These calculated values have been blurred a little, so none is exact

When S substituting for C immediately neighbouring the V_C defect in 4H-SiC is calculated with approximate HSE06 (remark: S_C–v_C(+4) may not be converged), the ε(+4/+3) above the valence band maximum is 0.56 eV. We ran approximate HSE06 on the N_i-N_i pair in wurtzite GaN [P63mc] and found that its location of ε(+2/+1) above the valence band edge is 2.26 eV. When a complex of Zn occupying one Ga site and Zn at a site normally held by Ga at nearest-neighbour separation in monoclinic Ga2O3 is calculated with approximate HSE06 (remark: the host may rearrange around Zn_Ga–Zn_Ga(+1)), the E(+1/0) − E_VBM is 0.93 eV. When Be on Ga's site next to a vacancy of Ga in CuAu-I ordered InGaAs2 [P-4m2] (an ordered alloy) is calculated with approximate HSE06 (remark: Be_Ga–v_Ga(0) can rearrange into a lower defect; the host may rearrange around Be_Ga–v_Ga(0); Be_Ga–v_Ga can rearrange into a lower defect; v_Ga can rearrange into a lower defect), the energy released by the reaction Be_Ga(-1) + v_Ga(-1) + 2 h⁺ → Be_Ga–v_Ga(0) is 0.42 eV. When a complex of Ga on the Zr site and Mg in place of one Zr atom in monoclinic ZrO2 [P21/c] is calculated with approximate HSE06 (remark: the host may rearrange around Ga_Zr–Mg_Zr(-1)), the binding energy of the pair in charge state -1 is 0.58 eV. When N on P's site next to O on P's site in zinc-blende InP is calculated with approximate HSE06, the binding energy (positive if they attract) (Fermi level at the conduction band's bottom) is 0.51 eV. We ran approximate HSE06 on diffusing Au interstitials in the +1 charge state in Al2O3 [C2/m] (θ-phase) and found that its kinetic barrier to long-range diffusion (along [0 1 0]) is 0.01 eV. When N in place of one O atom paired with a H_i interstitial in polar orthorhombic HfO2 is calculated with approximate HSE06, the energy lowering upon pairing, N_O(-1) + H_i(+1) → N_O–H_i(0) is 1.07 eV.